Neural-network predictions.

Q: What does ML-r2SCAN+rVV10 give for Ag2As4S3Cl2 (2L) (remark: this method failed a lab check)?
A: The work of separation is 0.337 J/m2.

Q: What does ML-r2SCAN+rVV10 give for Sr2CuO2Br2 (2L) (remark: this method failed a lab check)?
A: The work of separation is 0.297 J/m2.